ZrRh₃(110) on PtSe₂(0001), lattice match 2 was studied in ML-r²SCAN+rVV10 (remark: this method failed a lab check), where its W_sep equals 2.24 J m-2.

ordered GeTe₀.₅S₀.₅ in R3̄m, no. 166 was studied in ML-DFT (r2SCAN), where its average linear thermal expansion coefficient at room temperature equals 22.8 ppm/K.

Within ML-r²SCAN with HSE06 band edges, I incorporated on the O sublattice in yttrium oxide fluoride in P2₁/c, no. 14 (in the growth that favours it most) (remark: further charges may be stable) is found to have a formation energy (E_F = E_g/2) of 2.42 eV.

Al₂K₂MnSiTe₃ in Ibam, no. 72 was studied in ML-hybrid DFT (HSE06), where its electronic dielectric constant equals 6.25.

Within ML-r²SCAN+rVV10 with HSE06 band edges, Sb₂Se₃(100) on KZnF₃(110) is found to have a valence band offset E_v(Sb₂Se₃) − E_v(KZnF₃) of 3.08 eV.

Within ML-DFT (r2SCAN), Sr2TmHfAgPd4Au4 in R3m is found to have a ΔE_f of -0.69 eV atom⁻¹.

Within ML-HSE06+SOC, GaAs/AlAsSb (Sb fraction 0.6875) on a (001) GaAs substrate (remark: this method failed a lab check) is found to have a conduction band offset E_c(AlAs₀.₃₁₂₅Sb₀.₆₈₇₅) − E_c(GaAs) of -0.01 eV.

a (010)-oriented Na₄O₇P₂ surface in P1̄, no. 2 was studied in ML-DFT (r2SCAN), where its IP equals 5.45 eV.

PtPb4 on AlN(000-1) was studied in ML-DFT (r2SCAN), where its specific interfacial energy equals 2.01 J m-2.

Within ML-DFT (r2SCAN), BaPF7 in R3 is found to have a m_h* of 9.3 m0.

Within an ML model of the bands' velocities (r²SCAN, with PBEsol's spin-orbit correction), AuBa₆Ge₃PdRh₃ in R3m, no. 160 is found to have an intraband plasma energy at the r2SCAN level of 2.17 eV.

BaZrO3/KTaO3 on SrTiO3(001) was studied in an ML model of a dielectric-dependent hybrid+SOC (remark: this method failed a lab check), where its valence band offset E_v(BaZrO₃) − E_v(KTaO₃) equals 0.06 eV.

Within ML-hybrid DFT (HSE06), Pt₈Ru₇Si₁₆VY₈ in I4̄, no. 82 is found to have an estimated E_g of 0.00 eV.

Within ML-DFT (r2SCAN), AlFe₆Ga₂Mg₃ in Pma2, no. 28 is found to have an incompressibility of 97 GPa.

Within ML-DFT (r2SCAN), a (101̄0)-oriented diboron trioxide surface in R3̄c, no. 167 (from the bulk band edges) is found to have an IP of 8.45 eV.

Within ML-DFT (r2SCAN), a neutral missing Y atom in FPdY in P6̄2m, no. 189 (Y-rich) is found to have an E_f of 4.18 eV.

Within ML-HSE06+SOC, HgZnSe (Hg fraction 0.375)/InGaSb (In fraction 0.4375) on a (110) InAs substrate (remark: this method failed a lab check) is found to have a conduction band offset E_c(In₀.₄₃₇₅Ga₀.₅₆₂₅Sb) − E_c(Hg₀.₃₇₅Zn₀.₆₂₅Se) of 0.88 eV.

Mg₃Sr₁₆Tl₂ in C2/m, no. 12 was studied in ML-DFT (r2SCAN), where its plasma frequency ω_p equals 1.50 eV.

Se on Cl's site in ScOCl in Pmmn was studied in ML-hybrid DFT (HSE06) (remark: further charges may be stable), where its trap level E_t − E_v (0/−) equals 3.07 eV.

a-BO₁.₂₉N₀.₁₄ on ML MoS₂ was studied in ML-r²SCAN with hybrid band edges (remark: a learned potential made the glass; this method failed a lab check), where its conduction band offset (CBO, B₁O₁.₂₉N₀.₁₄ relative to MoS₂) equals 3.47 eV.

Within ML-DFT (r2SCAN), ordered In₀.₅Ga₀.₅F₃ in R3̄, no. 148 is found to have a m_h* of 7.0 m0.

Within ML-hybrid DFT (HSE06), Co₂Cu₃Rb₁₅Si₂₀ in Pmmn, no. 59 is found to have an estimated E_g of 1.42 eV.

SiSn (Sn fraction 0.09375)/In₀.₃₇₅Al₀.₄₃₇₅Ga₀.₁₈₇₅P on a (001) Si₀.₇₅Ge₀.₂₅ substrate was studied in ML-HSE06+SOC (remark: this method failed a lab check), where its valence band offset E_v(Si₀.₉₀₆₂₅Sn₀.₀₉₃₇₅) − E_v(In₀.₃₇₅Al₀.₄₃₇₅Ga₀.₁₈₇₅P) equals 0.60 eV.

Within ML-DFT (r2SCAN), Al₉Si₈Te₈ in R3̄m, no. 166 is found to have an estimated E_g of 0.17 eV.